Estimated by a model fitted to DFT

compound & functional & remark & result \\
\hline
Ni5Ge3(100) [C2]/YPO4(100) [I41/amd] & ML-r2SCAN+rVV10 & this method failed a lab check: work of separation & work of separation (WoS) 0.88 J m-2 \\
Cu2HgSiTe4(110) [I-42m]/RbDyS2(10-14) [R-3m] & ML-r2SCAN+rVV10 & - & work of separation (WoS) 0.52 J m-2 \\
RuAl(100) [Pm-3m]/YSi2(10-10) [P6/mmm] & ML-r2SCAN+rVV10 & - & work of separation (WoS) 5.45 J m-2 \\
Ba3P4(100) [Fdd2]/FeSe2(001) [Pnnm] & ML-r2SCAN+rVV10 & - & work of separation (WoS) 1.42 J m-2 \\
R-3m HgIn(11-20) on C2/m Ni3Sn4(100) & ML-r2SCAN+rVV10 & - & work of separation (WoS) 2.09 J m-2 \\
Pm-3m Ti3InN(110) on I-42d ZnSnAs2(110) & ML-r2SCAN+rVV10 & this method failed a lab check: work of separation & work of separation (WoS) 3.09 J m-2 \\
PrCd(111) [Pm-3m]/TbHg(111) [Pm-3m] & ML-r2SCAN+rVV10 & - & work of separation (WoS) 2.89 J m-2 \\
Pm-3m LaPd3(111) on P63/mmc C(0001) & ML-r2SCAN+rVV10 & - & work of separation (WoS) 0.66 J m-2 \\
CuSe2(010) [Pnnm]/Cu2HgGeS4(110) [I-42m] & ML-r2SCAN+rVV10 & this method failed a lab check: work of separation & work of separation (WoS) 0.61 J m-2 \\
InAs(110) [F-43m]/GaN(100) [F-43m] & ML-r2SCAN+rVV10 & - & work of separation (WoS) 2.14 J m-2 \\
BaMg2As2(0001) [P-3m1]/CdTe(111)B [F-43m] & ML-r2SCAN+rVV10 & - & work of separation (WoS) 0.83 J m-2 \\
Lu(10-10) [P63/mmc]/YH2(110) [Fm-3m] & ML-r2SCAN+rVV10 & - & work of separation (WoS) 2.55 J m-2 \\
C2/m Hf2Te(001) on Fm-3m Ag(100) & ML-r2SCAN+rVV10 & - & work of separation (WoS) 1.42 J m-2 \\
Nb2B3(010) [Cmcm]/NiSb2(101) [Pnnm] & ML-r2SCAN+rVV10 & - & work of separation (WoS) 2.78 J m-2 \\
WB2(10-12) [P63/mmc]/LuPO4(110) [I41/amd] & ML-r2SCAN+rVV10 & this method failed a lab check: work of separation & work of separation (WoS) 0.93 J m-2 \\
P-6m2 MoP(10-11) on Fm-3m Al(111) & ML-r2SCAN+rVV10 & - & work of separation (WoS) 3.07 J m-2 \\
Fe(110) on BeO(11−20) & ML-r2SCAN+rVV10 & this method failed a lab check: a work of adhesion's change between two substrates & interfacial cleavage energy 1.18 J m-2 \\
CuAl2(211) [I4/mcm]/SrS2(112) [I4/mcm] & ML-r2SCAN+rVV10 & this method failed a lab check: work of separation & work of separation (WoS) 1.06 J m-2 \\
Y5Si3(10-10) [P63/mcm]/Nb2AlC(0001) [P63/mmc] & ML-r2SCAN+rVV10 & - & work of separation (WoS) 3.82 J m-2 \\
Pd5B2(201) [C2/c]/YAg(111) [Pm-3m] & ML-r2SCAN+rVV10 & - & work of separation (WoS) 3.53 J m-2 \\
Cmcm Pd3S(110) on Fm-3m CdF2(110) & ML-r2SCAN+rVV10 & this method failed a lab check: work of separation & work of separation (WoS) 0.86 J m-2 \\
Ag3Sn(100) [Pmmn]/CuAl2(101) [I4/mcm] & ML-r2SCAN+rVV10 & - & work of separation (WoS) 1.85 J m-2 \\
ScAs(100) [Fm-3m]/AcOCl(001) [P4/nmm] & ML-r2SCAN+rVV10 & this method failed a lab check: work of separation & work of separation (WoS) 0.29 J m-2 \\
Pnma Ni2Si(101) on R-3m CuRhO2(10-14) & ML-r2SCAN+rVV10 & this method failed a lab check: work of separation & work of separation (WoS) 2.72 J m-2 \\